# Values estimated by a neural network for real and hypothetical materials

| formula | space group | case | theory | WF [eV] |
|---|---|---|---|---|
| Nb6ZnSn | Pm-3 | (201) surface | ML-r2SCAN | 4.07 |